1. interface of Ga₀.₁₂₅In₀.₈₇₅As with In₀.₈₇₅Al₀.₁₂₅As₀.₈₁₂₅Sb₀.₁₈₇₅, (001) orientation, at the in-plane lattice constant of AlSb: ML-HSE06 with spin–orbit coupling (remark: this method failed a lab check) hole barrier from the first layer into the second -0.04 eV
2. interface of Cd₀.₆₂₅Zn₀.₃₇₅Se with Al₀.₇₅In₀.₂₅As, (001) orientation, at the in-plane lattice constant of GaAs₀.₈₇₅Sb₀.₁₂₅: ML-HSE06 with spin–orbit coupling (remark: this method failed a lab check) hole barrier from the first layer into the second -0.45 eV
3. MgS0.4375Se0.5625/Zn0.1875Mg0.8125S0.5625Se0.4375 on GaAs(001): ML-HSE06 with spin–orbit coupling (remark: this method failed a lab check) hole barrier from the first layer into the second -0.05 eV
4. interface of AlP₀.₆₂₅As₀.₃₇₅ with Hg₀.₆₂₅Zn₀.₁₈₇₅Mg₀.₁₈₇₅S, (001) orientation, at the in-plane lattice constant of GaAs: ML-HSE06 with spin–orbit coupling (remark: this method failed a lab check) hole barrier from the first layer into the second 0.38 eV
5. CdSe/AlSb on Zn0.5Cd0.5Te(001): ML-HSE06 with spin–orbit coupling (remark: this method failed a lab check) hole barrier from the first layer into the second -1.05 eV
6. interface of Zn₀.₈₇₅Mg₀.₁₂₅O with Ga₀.₁₈₇₅Al₀.₈₁₂₅N, (0001) orientation, at the in-plane lattice constant of GaN: ML-HSE06 with spin–orbit coupling (remark: this method failed a lab check) hole barrier from the first layer into the second 0.47 eV
7. interface of InP₀.₁₈₇₅As₀.₈₁₂₅ with InAs, (110) orientation, at the in-plane lattice constant of InAs: ML-HSE06 with spin–orbit coupling (remark: this method failed a lab check) hole barrier from the first layer into the second -0.06 eV
8. In0.3125Ga0.6875As/In0.1875Al0.8125Sb on InP(001): ML-HSE06 with spin–orbit coupling (remark: this method failed a lab check) hole barrier from the first layer into the second -0.49 eV
9. interface of In₀.₆₂₅Al₀.₀₆₂₅Ga₀.₃₁₂₅P with Mg₀.₇₅Hg₀.₂₅S, (110) orientation, at the in-plane lattice constant of AlP₀.₆₂₅Sb₀.₃₇₅: ML-HSE06 with spin–orbit coupling (remark: this method failed a lab check) hole barrier from the first layer into the second 1.25 eV
10. interface of Ga₀.₄₃₇₅Al₀.₅₆₂₅As with ZnSe, (001) orientation, at the in-plane lattice constant of GaAs: ML-HSE06 with spin–orbit coupling (remark: this method failed a lab check) hole barrier from the first layer into the second 0.67 eV
11. interface of In₀.₃₇₅Al₀.₃₁₂₅Ga₀.₃₁₂₅P with GaP₀.₁₈₇₅As₀.₈₁₂₅, (001) orientation, at the in-plane lattice constant of In₀.₀₆₂₅Al₀.₉₃₇₅P: ML-HSE06 with spin–orbit coupling (remark: this method failed a lab check) hole barrier from the first layer into the second -0.62 eV
12. Al0.5625Ga0.4375N/In0.25Al0.625Ga0.125N on GaN(0001): ML-HSE06 with spin–orbit coupling (remark: this method failed a lab check) hole barrier from the first layer into the second -0.22 eV
13. interface of Al₀.₅₆₂₅In₀.₄₃₇₅As with Ga₀.₁₂₅In₀.₈₇₅P, (001) orientation, at the in-plane lattice constant of InP: ML-HSE06 with spin–orbit coupling (remark: this method failed a lab check) hole barrier from the first layer into the second 0.12 eV
14. interface of AlAs with Hg₀.₆₂₅Cd₀.₃₇₅S₀.₈₁₂₅Te₀.₁₈₇₅, (110) orientation, at the in-plane lattice constant of InP: ML-HSE06 with spin–orbit coupling (remark: this method failed a lab check) hole barrier from the first layer into the second 0.06 eV
15. interface of In₀.₈₇₅Ga₀.₁₂₅As₀.₆₂₅P₀.₃₇₅ with In₀.₈₇₅Ga₀.₁₂₅As₀.₁₂₅P₀.₈₇₅, (001) orientation, at the in-plane lattice constant of InP: ML-HSE06 with spin–orbit coupling (remark: this method failed a lab check) hole barrier from the first layer into the second 0.27 eV
16. interface of InAs with In₀.₅Ga₀.₅As₀.₉₃₇₅P₀.₀₆₂₅, (001) orientation, at the in-plane lattice constant of In₀.₈₇₅Al₀.₁₂₅As: ML-HSE06 with spin–orbit coupling (remark: this method failed a lab check) hole barrier from the first layer into the second -0.07 eV